Estimated by a model fitted to DFT

estimated HSE06 gives W occupying one Hf site and W substituting for Hf on neighbouring sites in monoclinic HfO2 (remark: shallow levels aren't counted) an energy of the +3/+2 transition above the valence band top of 2.56 eV.